Neural-network predictions (not first-principles results):

At the ML-r2SCAN level, amorphous Bi40As18S23Te19 (remark: a learned potential made the glass) shows a static relative permittivity εr of 31.1. According to ML-r2SCAN, glassy 76P2O5–24Al2O3 (mol%) (remark: a learned potential made the glass) has a static relative permittivity εr of 4.52. According to ML-r2SCAN, amorphous Al59Ta35La6 oxide (remark: a learned potential made the glass) has a static relative permittivity εr of 12.7. At the ML-r2SCAN level, glassy Ge34In7Se41Te18 (remark: a learned potential made the glass) shows a static relative permittivity εr of 17.6.